These calculated values have been blurred a little, so none is exact

approximate HSE predicts that W on Hf's site in HfZrO4 in Pc (an ordered alloy) (remark: some electrons of W_Hf(-3) may be the host's own) has a (1-/3-) transition level above the valence band of 5.15 eV.

approximate HSE gives Sr on Hf's site next to interstitial H in HfO2 in Pca21 a (1-/3-) transition level above the valence band of 4.16 eV.

approximate HSE predicts that B on Si's site next to Hf on Si's site in beta-Si3N4 in P63/m (remark: some electrons of B_Si–Hf_Si(-2) may be the host's own; some electrons of B_Si–Hf_Si(-3) may be the host's own) has a (2-/3-) triple acceptor level above the valence band of 5.44 eV.

approximate HSE predicts that a S_O-Oᵢ pair in alpha-quartz silicon dioxide in P3₂21 has a (1+/0) donor level above the valence band of 2.4 eV.

approximate HSE predicts that a Sc_Al-V_N pair in wurtzite aluminium nitride has a (2+/1+) double donor level above the valence band of 0.98 eV.

approximate HSE gives Bi on Si's site next to interstitial Si in diamond cubic Si in Fd-3m an acceptor ionization energy (0/1-) of 0.8 eV.

approximate HSE predicts that a F_O-Zr_Al pair in corundum (aluminium oxide) has a (2+/1+) double donor level above the valence band of 5.6 eV.